Surrogate-model predictions for real and hypothetical materials (not simulated directly):

| Compound | Symmetry | Functional | Remark | Result |
|---|---|---|---|---|
| FeP2(010) [Pnnm] deposited on Ag3Sn(100) [Pmmn] | - | ML-r2SCAN+rVV10 | this method failed a lab check | work of separation 1.62 J m⁻² |
| orthorhombic Cs3GdY2Zn2HgSe9 | Cmcm | ML-r2SCAN+rVV10 | - | bulk modulus B 34.6 GPa |
| tetragonal Ni5InBi | I4/m | ML-r²SCAN | - | ΔH_f 0.06 eV atom⁻¹ |
| amorphous Sn41Si33Zn18In8 oxide | - | ML-r2SCAN+rVV10 | a learned potential made the glass | formation energy -2.12 eV atom⁻¹ |